| Crystal | Symmetry | System | Method | Remark | Result |
|---|---|---|---|---|---|
| SrHf0.75Ti0.25O3/BaZrO3 on KTaO3(001) | - | - | an ML model of a dielectric-dependent hybrid + SOC | this method failed a lab check | conduction-band offset (BaZrO3 minus SrHf0.75Ti0.25O3) 0.25 eV |
| MgF2 | P4_2/mnm | O dopant on a F site | ML-r2SCAN with HSE06 band edges | further charges may be stable | trap level E_t − E_v (0/-1) 5.21 eV |
| Na3LiAs4 | R3 | - | ML-r2SCAN+rVV10 | - | heat of formation -0.49 eV/atom |
| a-HfO2/InNi interface | - | - | ML-r2SCAN meta-GGA | a learned potential made the glass; this method failed a lab check | effective metal work function 4.01 eV |
| amorphous Ti60Ta35N5 at 2.503 g/cm³ | - | - | ML-r2SCAN+rVV10 | a learned potential made the glass | Young's modulus 125 GPa |
| CsMgCuSnS4 | C2/c | - | ML-HSE06 hybrid DFT | - | static relative permittivity 7.8 |
| Sr4MgAg(100) surface | F-43m | - | ML-r2SCAN meta-GGA | - | surface energy per unit area 0.48 J/m^2 |
| amorphous Ge11Si12As5Se72 | - | - | an ML model of a learned potential | - | density 3.62 g/cm^3 |
| LaSi2 | I41/amd | (105) surface | ML-RPBE | - | ΔE_ads(CO) at the RPBE level -0.48 eV |
| hexagonal close-packed Os | - | dilute Fe dopant | ML-r2SCAN meta-GGA | - | ΔH_sol (elemental solute reference) 0.65 eV |
| 3C-SiC (110) covered by LaC2 | - | - | ML-r2SCAN with HSE06 band edges | this method failed a lab check | n-type Schottky barrier height 0.68 eV |
| Ca6N3H2I | P-3m1 | - | ML-r2SCAN meta-GGA | - | heat of formation -1.07 eV/atom |